Machine-learning estimates for materials that may not exist

Formula, Space group, Theory, Remark, top zone-centre optical mode [cm-1]
trigonal SiNi4As6N2, No. 157, ML-r²SCAN+rVV10, without LO-TO splitting, 1002
tetragonal AlAgO2, No. 119, ML-r²SCAN, without LO-TO splitting, 801
orthorhombic Lu2SrO4, No. 63, ML-PBE0, without LO-TO splitting, 615
monoclinic V3ZrO9, No. 9, ML-r²SCAN+U, without LO-TO splitting, 1017
CsInSb2TeS2, P-1, ML-r²SCAN, without LO-TO splitting, 323
triclinic Be8TeS7, No. 2, ML-HSEsol, without LO-TO splitting, 668
β-CuRbC2, -, ML-r²SCAN, without LO-TO splitting, 2025
monoclinic Na2S2O7, No. 12, ML-PBEsol+U, without LO-TO splitting, 1288
triclinic La5AgO4S4, No. 1, ML-r²SCAN+rVV10, without LO-TO splitting, 474
LuFe2GdO6, P-3, ML-r²SCAN+U, without LO-TO splitting, 663
monoclinic AlC4N2H4Se2, No. 12, ML-r²SCAN+rVV10, without LO-TO splitting, 3440
triclinic RhC6H2O4S2·2H2O, No. 2, ML-r²SCAN+rVV10, without LO-TO splitting, 3412
KRbZrZnSe2S2, P-1, ML-r²SCAN+rVV10, without LO-TO splitting, 360
cubic BiH3, No. 198, ML-r²SCAN+rVV10, without LO-TO splitting, 2150
cubic Hf15SiO32, No. 229, ML-r²SCANh, without LO-TO splitting, 811
monoclinic AuCu2CsS2, No. 12, ML-r²SCAN+rVV10, without LO-TO splitting, 404